Machine-learning estimates, not calculations

| crystal | method | remark | work of interfacial separation [J/m2] |
|---|---|---|---|
| ThNi2 (10-10)/PdAs2 (111) | ML-r2SCAN+rVV10 | - | 3.65 |
| Sb (0001)/Au2O3 (100) | ML-r2SCAN+rVV10 | this method failed a lab check: work of separation | 2.36 |
| P-3m1 Co2AlSi2(01-11) on I-42d CaGeN2(100) | ML-r2SCAN+rVV10 | this method failed a lab check: work of separation | 2.44 |
| Ni3P (110)/KCl (110) | ML-r2SCAN+rVV10 | this method failed a lab check: work of separation | 0.54 |
| Pt (111)/Pd4Se (100) | ML-r2SCAN+rVV10 | - | 3.4 |
| ZrC (100)/ZrSi2 (001) | ML-r2SCAN+rVV10 | - | 2.31 |
| Ti5Te4 (110)/monoclinic MoO2 (10-1) | ML-r2SCAN+rVV10 | - | 1.06 |
| Sr3Ti2O7 (001)/PbSe (100) | ML-r2SCAN+rVV10 | - | 0.53 |
| Pa-3 PtP2(100) on Fd-3m MgAl2O4(100) | ML-r2SCAN+rVV10 | - | 1.92 |
| Y5Si3 (0001)/Pt (111) | ML-r2SCAN+rVV10 | - | 3.95 |
| Pnma Co2Si(101) on P4/mmm TiAl(101) | ML-r2SCAN+rVV10 | - | 4.51 |
| Pnma TiB(001) on Pbcn FeAl3Si2(001) | ML-r2SCAN+rVV10 | - | 4.24 |
| Nb2AlC (0001)/TiRe (100) | ML-r2SCAN+rVV10 | - | 5.68 |
| Ta2Si (101)/Ta2C (0001) | ML-r2SCAN+rVV10 | - | 4.79 |
| NdTe (100)/MnSb (10-10) | ML-r2SCAN+rVV10 | - | 1.04 |
| TaP (001)/TiC (100) | ML-r2SCAN+rVV10 | - | 3.63 |
| Ir4Si5 (10-1)/HfB2 (0001) | ML-r2SCAN+rVV10 | - | 4.65 |
| HgIn (01-12)/Al (111) | ML-r2SCAN+rVV10 | - | 1.3 |
| LaRh2 (111)/BaO2 (001) | ML-r2SCAN+rVV10 | this method failed a lab check: work of separation | 2.8 |
| MgB4 (001)/GdAlO3 (110) | ML-r2SCAN+rVV10 | - | 2.16 |
| I4/mmm SrGa4(112) on I41/amd Mo2N(001) | ML-r2SCAN+rVV10 | - | 2.58 |
| Pm-3m LaZn(110) on Cmcm Hf3AlN(010) | ML-r2SCAN+rVV10 | - | 2.84 |
| Fm-3m LaSe(100) on Cmcm V2B3(010) | ML-r2SCAN+rVV10 | - | 2.04 |
| RuIn3 (001)/GeAsSe (001) | ML-r2SCAN+rVV10 | - | 0.56 |